Rough figures, taken from calculations and perturbed at random

Task: estimate the approximate HSE06 result for a Li_Zn substitution paired with S replacing an O atom in wurtzite ZnO [P63mc] (remark: Li_Zn probably holds its hole too weakly here).
Answer: stabilization energy of the pair in Li_Zn(-1) + S_O(0) → Li_Zn–S_O(-1) -0.33 eV

Q: What does approximate HSE06 give for La on Hf's site next to N on O's site in hafnon, HfSiO4?
A: The fixed-charge binding energy for La_Hf(-1) + N_O(+1) → La_Hf–N_O(0) is 0.25 eV.

Q: What does approximate HSE06 give for the Be_Ga-V_Ga complex in zinc-blende GaAs (remark: Be_Ga–v_Ga can rearrange into a lower defect; v_Ga can rearrange into a lower defect)?
A: The binding energy for E_F pinned at mid-gap is -0.36 eV.

Q: What does approximate HSE06 give for Fe on Ga's site next to In on Ga's site in β-Ga2O3 [C2/m]?
A: The binding energy (attraction positive) for Fe_Ga(-1) + In_Ga(0) → Fe_Ga–In_Ga(-1) is -0.21 eV.

Q: What does approximate HSE06 give for Al on La's site next to interstitial O in hexagonal La2O3?
A: The +1/0 level, VBM-referenced is 1.01 eV.

Task: estimate the approximate HSE06 result for the Ge_Si substitutional defect as a nearest neighbour of Cl at an interstitial site in Si-I.
Answer: complex binding energy with E_F at the valence band's top 0.01 eV

Q: What does approximate HSE06 give for In occupying one Sn site directly beside the F-on-O substitution in rutile SnO2?
A: The binding energy (attraction positive) for F_O(+1) + In_Sn(0) → F_O–In_Sn(+1) is 0.28 eV.

Task: estimate the approximate HSE06 result for the Sc-on-Si substitution and Mg occupying one Si site side by side in 4H-SiC [P63mc].
Answer: Fermi-level-dependent binding energy at mid-gap -0.97 eV

Q: What does approximate r2SCAN give for As atom at an interstitial site, q = +5 in Sc2O3 (bixbyite) (remark: r2SCAN's barrier changed by -0.57 eV from the smaller supercell to the larger, so it may not be converged in the cell's size)?
A: The migration barrier (in all three dimensions) is 1.33 eV.

Q: What does approximate HSE06 give for a nearest-neighbor pair of beryllium on the gallium site and boron at a gallium site in hexagonal GaN?
A: The binding energy (positive if they attract) (B_Ga(0) + Be_Ga(0) → B_Ga–Be_Ga(0)) is 0.85 eV.

Q: What does approximate HSE06 give for interstitially diffusing Ni in charge state 0 in WS2 (bulk 2H)?
A: The migration energy (within the (0 0 1) plane) is 1.03 eV.

Q: What does approximate r2SCAN give for the K interstitial [+1] in GaSb (zinc-blende)?
A: The migration energy (in all three dimensions) is 1.34 eV.

Q: What does approximate r2SCAN give for vacancy-mediated In diffusion in Ru [P63/mmc] (hcp, on Ru's site, paired with a vacancy of Ru)?
A: The kinetic barrier to long-range diffusion (in all three dimensions) is 2.37 eV.

Task: estimate the approximate r2SCAN result for interstitial As diffusion in SrTiO3 [I4/mcm] (tetragonal, charge +3) (remark: At the highest saddle the closed shell isn't the lowest electronic state).
Answer: migration barrier (in all three dimensions) 1.9 eV

Task: estimate the approximate HSE06 result for a N_i interstitial beside Zr replacing an Al atom in wurtzite AlN.
Answer: ε(0/-2) above the valence band maximum 4.89 eV

Task: estimate the approximate HSE06 result for Be on B's site next to a vacancy of B in bulk hexagonal BN (remark: Be_B–v_B can rearrange into a lower defect; v_B can rearrange into a lower defect).
Answer: binding energy of the pair in charge state -1 1 eV